Surrogate-model predictions

1. Pm-3m TbHg(110) on I41/a SrMoO4(001): surrogate r2SCAN+rVV10 (remark: this method failed a lab check: work of separation) work of separation 1.4 J/m²
2. Fd-3m ScNi2(111) on P63/mmc Ti(0001): surrogate r2SCAN+rVV10 work of separation 4.93 J/m²
3. Ti(0001) on RhSi(110) (FeSi structure): surrogate r2SCAN+rVV10 (remark: this method has passed no lab check, and failed one on pairs that react) work of separation 4.28 J/m²
4. tetragonal CaO2(001)/orthorhombic Cs2P3(001): surrogate r2SCAN+rVV10 work of separation 0.34 J/m²
5. tetragonal FeF2(001)/cubic GaN(100): surrogate r2SCAN+rVV10 work of separation 3.21 J/m²
6. cubic MgAu(111)/orthorhombic AgCuS(001): surrogate r2SCAN+rVV10 (remark: this method failed a lab check: work of separation) work of separation 2.02 J/m²
7. film of Na(110) on MgTiO3(10−14): surrogate r2SCAN+rVV10 (remark: this method failed a lab check: a work of adhesion's change between two substrates) work of separation 0.65 J/m²
8. P63/mmc Ti2AlN(0001) on Fm-3m Ar(111): surrogate r2SCAN+rVV10 (remark: this method failed a lab check: work of separation) work of separation 0.21 J/m²
9. hexagonal LaGa2(10-11)/cubic BaF2(111): surrogate r2SCAN+rVV10 (remark: this method failed a lab check: work of separation) work of separation 0.59 J/m²
10. film of RuAl(110) on BaF2(111): surrogate r2SCAN+rVV10 (remark: this method failed a lab check: a work of adhesion's change between two substrates) work of separation 0.57 J/m²
11. Fm-3m NaBr(110) on Im-3 IrAs3(110): surrogate r2SCAN+rVV10 work of separation 0.69 J/m²
12. orthorhombic BiTaO4(010)/hexagonal WS2(0001): surrogate r2SCAN+rVV10 work of separation 0.27 J/m²
13. monoclinic ZrS3(001)/cubic Li3NbO4(110): surrogate r2SCAN+rVV10 work of separation 0.25 J/m²
14. hexagonal Tl(0001)/cubic V(110): surrogate r2SCAN+rVV10 work of separation 2.17 J/m²
15. film of Mo(110) on polar orthorhombic hafnia-type HfO2(110): surrogate r2SCAN+rVV10 (remark: this method failed a lab check: a work of adhesion's change between two substrates) work of separation 1.97 J/m²
16. hexagonal Sc5Si3(10-10)/rhombohedral MoB2(10-14): surrogate r2SCAN+rVV10 work of separation 3.78 J/m²
17. cubic ScAl3(100)/trigonal La2O3(0001): surrogate r2SCAN+rVV10 (remark: this method failed a lab check: work of separation) work of separation 1.28 J/m²
18. cubic HfRu(110)/hexagonal TaSi2(10-11): surrogate r2SCAN+rVV10 work of separation 4.19 J/m²
19. orthorhombic GeS(100)/cubic CdSe(110): surrogate r2SCAN+rVV10 work of separation 0.31 J/m²
20. tetragonal WSi2(101)/cubic CoSi(110): surrogate r2SCAN+rVV10 work of separation 3.51 J/m²
21. orthorhombic AuSn4(110)/hexagonal Zr(10-10): surrogate r2SCAN+rVV10 work of separation 2.8 J/m²
22. orthorhombic Ni3B(010)/cubic ScAl3(111): surrogate r2SCAN+rVV10 work of separation 4.6 J/m²
23. orthorhombic AlGaN2(100) [wurtzite (11-20)]/orthorhombic Ag2O3(010): surrogate r2SCAN+rVV10 work of separation 3.4 J/m²
24. hexagonal NbGe2(0001)/cubic LiCl(100): surrogate r2SCAN+rVV10 (remark: this method failed a lab check: work of separation) work of separation 0.57 J/m²